Estimated by a model fitted to DFT

crystal; functional; remark; work of separation [J/m²]
P63/mmc Ru(10-11) on P63/mmc Ti2AlN(0001); ML-predicted r2SCAN+rVV10; -; 6.37
Cmcm ZrSi (010)/Cmcm MgTi₂O₅ (001); ML-predicted r2SCAN+rVV10; this method failed a lab check: work of separation; 0.92
Pm3̄m NbO (110)/Fm3̄m Ag (100); ML-predicted r2SCAN+rVV10; -; 1.38
Fm3̄m Ac (111)/Cmcm CrB (111); ML-predicted r2SCAN+rVV10; -; 2.96